formula	space group	functional	result
ScBr₃	No. 62	ML-r2SCAN meta-GGA	r2SCAN high-frequency relative permittivity 3.85
MgGeAsP	No. 24	ML-r²SCAN and r²SCAN+rVV10	high-frequency relative permittivity 9.0